Machine-learning estimates, not calculations

O-terminated PtCoO2(0001) (delafossite type) covered by Li(110) / surrogate r2SCAN+rVV10 (remark: this method has passed no lab check, and failed one on pairs that react) / work of separation 5.16 J/m²
Ba3SnO(100) [Pm-3m]/ZnS(110) [F-43m] / surrogate r2SCAN+rVV10 (remark: this method failed a lab check: work of separation) / work of separation 1.03 J/m²
B-terminated ScB2(0001) (aluminium diboride type) covered by Cu3Au(111) / surrogate r2SCAN+rVV10 (remark: this method has passed no lab check, and failed one on pairs that react) / work of separation 3.83 J/m²
Pt2Si(100) [I4/mmm]/RuB2(001) [Pmmn] / surrogate r2SCAN+rVV10 / work of separation 3.62 J/m²
P21/m NbSe3(001) on Pa-3 CuS2(110) / surrogate r2SCAN+rVV10 / work of separation 0.45 J/m²
TaN(11-20) [P-6m2]/V3Sb(110) [Pm-3n] / surrogate r2SCAN+rVV10 / work of separation 5.3 J/m²
Pt(111) [Fm-3m]/Ag(110) [Fm-3m] / surrogate r2SCAN+rVV10 / work of separation 2.79 J/m²
LaScO3(100) [Pnma]/CaSnO3(001) [Pnma] / surrogate r2SCAN+rVV10 / work of separation 2.9 J/m²
P-6m2 ZrTe(10-10) on P31c Si3N4(10-10) / surrogate r2SCAN+rVV10 (remark: this method failed a lab check: work of separation) / work of separation 0.75 J/m²
R-3m PtCoO2(0001) on P4132 Nb3Al2C(100) / surrogate r2SCAN+rVV10 / work of separation 5.99 J/m²
Si3N4(10−10) (β-silicon nitride structure) covered by Ca(111) / surrogate r2SCAN+rVV10 (remark: this method failed its lab check) / work of separation 1.9 J/m²
Y4C5(110) [Pbam]/Mo2C(010) [Pbcn] / surrogate r2SCAN+rVV10 / work of separation 3.41 J/m²